Estimates for ideal, clean interfaces

film of CaS (100) on RuSb2 (010); ML-r²SCAN+rVV10; work of separation: 0.38 J/m²
TaC (110) (rock salt structure) covered by Sc (0001); ML-r²SCAN+rVV10 (remark: this method has passed no lab check, and failed one on pairs that react); work of separation: 5.03 J/m²
film of CoSi (100) on CuScS2 (11-20); ML-r²SCAN+rVV10 (remark: this method failed a lab check: work of separation); work of separation: 1.78 J/m²
film of La2Sn2O7 (100) on Ba4Sb2O (001); ML-r²SCAN+rVV10; work of separation: 2.51 J/m²
film of Rb2O (111) on NdOBr (001); ML-r²SCAN+rVV10; work of separation: 0.25 J/m²
film of TiO2 (100) [P4_2/mnm] on Cu2CdSiS4 (010); ML-r²SCAN+rVV10; work of separation: 0.28 J/m²
film of Co2Si (101) on Hf (0001); ML-r²SCAN+rVV10; work of separation: 5.28 J/m²
film of Nb (110) on TiSi2 (010) [Fddd]; ML-r²SCAN+rVV10; work of separation: 4.02 J/m²
film of Ni2Ge (100) on Y2BiO2 (101); ML-r²SCAN+rVV10; work of separation: 1.6 J/m²
film of TlI (010) on MgB9N (0001); ML-r²SCAN+rVV10; work of separation: 0.58 J/m²
film of GdTaO4 (010) on MgAl2Se4 (0001); ML-r²SCAN+rVV10; work of separation: 0.28 J/m²
Fm-3m Co2MnSi(110) on P4/nmm PrOI(001); ML-r²SCAN+rVV10 (remark: this method failed a lab check: work of separation); work of separation: 0.33 J/m²